Estimated by a model fitted to DFT

At the estimated DFT-HSE06 level, a nearest-neighbor As_Zn–F_i pair in cubic zinc sulfide (remark: shallow levels aren't counted) shows an E(−1/−2) - E_VBM of 2.73 eV. According to ML-predicted DFT-HSE06, a nearest-neighbor Va_O–Co_i pair in baddeleyite (zirconia) (remark: shallow levels aren't counted) has an E(−1/−2) - E_VBM of 5.04 eV. According to ML-DFT-HSE06, a nearest-neighbor Zr_Al–Mn_i pair in corundum (alumina) (remark: shallow levels aren't counted) has an E(+3/+2) - E_VBM of 2.79 eV. At the surrogate DFT-HSE06 level, As on Si's site next to interstitial K in alpha-quartz SiO2 (space group P3221) (remark: shallow levels aren't counted) shows an E(+2/+1) - E_VBM of 2.9 eV. According to ML-estimated DFT-HSE06, Ta on In's site next to a vacancy of O in bixbyite In2O3 (space group Ia-3) (remark: shallow levels aren't counted) has an E(+4/+2) - E_VBM of 2.09 eV. At the ML-DFT-HSE06 level, Ge on Si's site next to Pt on Si's site in diamond cubic Si (space group Fd-3m) (remark: shallow levels aren't counted) shows an E(+2/+1) - E_VBM of 0.01 eV. At the surrogate DFT-HSE06 level, a nearest-neighbor Bi_C–Sc_Si pair in 4H-silicon carbide (space group P6_3mc, #186) (remark: shallow levels aren't counted) shows an E(+1/0) - E_VBM of 0.89 eV. At the ML-estimated DFT-HSE06 level, a defect pair of a Si-on-N antisite and a vanadium interstitial in beta-silicon nitride (space group P6_3/m, #176) (remark: shallow levels aren't counted) shows an E(+4/+3) - E_VBM of 0.17 eV. According to estimated DFT-HSE06, a nearest-neighbor Re_Ga–Cl_i pair in zinc-blende gallium phosphide (remark: shallow levels aren't counted) has an E(0/−1) - E_VBM of 1.39 eV. According to ML-estimated DFT-HSE06, a nearest-neighbor Ge_Ga–Va_As pair in zinc-blende gallium arsenide (remark: shallow levels aren't counted) has an E(+2/0) - E_VBM of 0.52 eV. According to ML-estimated DFT-HSE06, Ge on Mg's site next to Na on Mg's site in MgO (space group Fm-3m) (remark: shallow levels aren't counted) has an E(−2/−3) - E_VBM of 6.54 eV. At the surrogate DFT-HSE06 level, a nearest-neighbor As_Hf–C_O pair in orthorhombic HfO2 (hafnium oxide) (space group Pca2_1, #29) (remark: shallow levels aren't counted) shows an E(+3/+1) - E_VBM of 3.06 eV. At the ML-DFT-HSE06 level, a nearest-neighbor Cl_C–Sn_C pair in cubic diamond (carbon) (remark: shallow levels aren't counted) shows an E(+2/+1) - E_VBM of 1.83 eV. According to ML-predicted DFT-HSE06, a nearest-neighbor Ca_Al–Si_N pair in wurtzite aluminum nitride (remark: shallow levels aren't counted) has an E(+2/+1) - E_VBM of 1.96 eV. According to ML-DFT-HSE06, a nearest-neighbor As_O–Nb_La pair in A-lanthanum oxide (remark: shallow levels aren't counted) has an E(+1/0) - E_VBM of 3.92 eV. At the surrogate DFT-HSE06 level, a nearest-neighbor Ba_Ga–Va_O pair in β-gallium oxide (space group C2/m, #12) (remark: shallow levels aren't counted) shows an E(+1/−1) - E_VBM of 3.51 eV.